Learned estimates of DFT results.

When V/Y site exchange in cubic V$_{24}$Y$_5$ (I$\bar{4}$3m) (charge: 0) is calculated with ML-r2SCAN, the formation energy of a close antisite pair is 1.58 eV.